Estimated by a model fitted to DFT

{"formula": "C", "sg": "Fd-3m", "case": "W migration by the interstitial mechanism, diamond-cubic, charge +1", "xc": "ML-estimated r2SCAN", "migration barrier [eV]": 2.94}
{"formula": "theta-aluminium oxide", "case": "titanium substitutional on aluminum adjacent to a gallium substitutional on aluminum (TiAl–GaAl)", "xc": "ML-estimated HSE06", "binding energy (positive if they attract) (Ga_Al(0) + Ti_Al(0) → Ga_Al–Ti_Al(0)) [eV]": 0}
{"formula": "zinc-blende silicon carbide", "case": "oxygen substitutional on carbon adjacent to a chlorine substitutional on carbon (OC–ClC)", "xc": "ML-HSE06", "binding energy (positive if they attract) (Fermi level at the valence band's top) [eV]": -2.24}
{"formula": "monoclinic HfO2", "sg": "P21/c", "case": "Lu on Hf's site next to Re on Hf's site", "xc": "ML-estimated HSE06", "remark": "shallow levels aren't counted", "transition level above valence band (-1/-2) [eV]": 5.06}
{"formula": "beta-Ga2O3", "sg": "C2/m", "case": "Mg on Ga's site next to interstitial Co", "xc": "ML-predicted HSE06", "binding energy (positive if they attract) (Mg_Ga(0) + Co_i(+2) → Mg_Ga–Co_i(+2)) [eV]": 0.64}
{"formula": "indium(III) phosphide (InP)", "case": "arsenic substitutional on indium adjacent to an arsenic substitutional on indium (AsIn–AsIn)", "xc": "ML-predicted HSE06", "remark": "shallow levels aren't counted", "transition level above valence band (+1/0) [eV]": 0.91}
{"formula": "monoclinic zirconium oxide", "sg": "P2₁/c, #14", "case": "silicon substitutional on zirconium adjacent to an aluminum substitutional on zirconium (SiZr–AlZr)", "xc": "ML-estimated HSE06", "binding energy (positive if they attract) (Fermi level at the host's own trapped hole's level) [eV]": 0.7}
{"formula": "gallium(III) nitride (GaN)", "case": "rhenium substitutional on gallium adjacent to a phosphorus substitutional on gallium (ReGa–PGa)", "xc": "surrogate HSE06", "binding energy (positive if they attract) (P_Ga(+2) + Re_Ga(0) → P_Ga–Re_Ga(+2)) [eV]": 0.33}
{"formula": "IGZO (InGaZnO₄)", "sg": "P2/m, #10", "case": "tin substitutional on indium adjacent to a silver substitutional on gallium (SnIn–AgGa), ordered alloy", "xc": "ML-estimated HSE06", "binding energy (positive if they attract) (Ag_Ga(-2) + Sn_In(+1) → Ag_Ga–Sn_In(-1)) [eV]": 0.67}
{"formula": "gallium(III) arsenide (GaAs)", "case": "tungsten substitutional on gallium adjacent to a germanium substitutional on gallium (WGa–GeGa)", "xc": "ML-predicted HSE06", "binding energy (positive if they attract) (between neutral defects) [eV]": 0.35}
{"formula": "calcium fluoride (CaF₂)", "sg": "Fm3̄m, #225", "case": "interstitial sodium atom adjacent to an aluminum substitutional on calcium (Naᵢ–Al_Ca)", "xc": "ML-HSE06", "remark": "shallow levels aren't counted", "transition level below conduction band (0/-1) [eV]": 0.02}
{"formula": "diamond cubic Si", "sg": "Fd-3m", "case": "Pd on Si's site next to vanadium (V, which isn't a vacancy) on Si's site", "xc": "surrogate HSE06", "binding energy (positive if they attract) (Fermi level at mid-gap) [eV]": 1.08}
{"formula": "gallium antimonide (GaSb)", "case": "gallium-on-antimony antisite defect adjacent to a fluorine substitutional on antimony (GaSb–FSb)", "xc": "surrogate HSE06", "binding energy (positive if they attract) (F_Sb(0) + Ga_Sb(-2) → F_Sb–Ga_Sb(-2)) [eV]": 0.35}
{"formula": "alpha-quartz SiO2", "sg": "P3221", "case": "Al on Si's site next to a vacancy of Si", "xc": "ML-HSE06", "binding energy (positive if they attract) (Fermi level at the valence band's top) [eV]": 2.44}
{"formula": "hexagonal boron nitride", "case": "lutetium substitutional on boron adjacent to a carbon substitutional on boron (LuB–CB)", "xc": "ML-predicted HSE06", "remark": "shallow levels aren't counted", "transition level below conduction band (+1/0) [eV]": 1.79}
{"formula": "anatase (titania)", "case": "interstitial chromium atom adjacent to a vacancy on the titanium sublattice (Crᵢ–V_Ti)", "xc": "ML-estimated HSE06", "remark": "shallow levels aren't counted", "transition level below conduction band (0/-1) [eV]": 1.33}